Task: estimate the ML-r2SCAN+rVV10 on a learned potential's paths result for Te_i migration in HgMgTe2 [P-4m2, no. 115] (path: the easiest).
Answer: activation energy for migration 0.17 eV

Task: estimate the ML-r2SCAN result for CdBe2S3 [Cmc21, no. 36].
Answer: shear modulus μ 44.1 GPa